Machine-learning estimates, not calculations

rhombohedral Y2C(0001) with a monoclinic Pt3Si(110) overlayer | ML-predicted r2SCAN+rVV10 | work of separation 3.93 J/m²
Cmc21 MoP2(111) on Pm-3m RuAl(100) | ML-predicted r2SCAN+rVV10 | work of separation 5.04 J/m²
Fd-3m LaPt2(100) on P21/c LaTaO4(001) | ML-predicted r2SCAN+rVV10 (remark: this method failed a lab check: work of separation) | work of separation 1.93 J/m²
rhombohedral SrCN2(11-20) with a hexagonal Ta2GaC(0001) overlayer | ML-predicted r2SCAN+rVV10 (remark: this method failed a lab check: work of separation) | work of separation 1.19 J/m²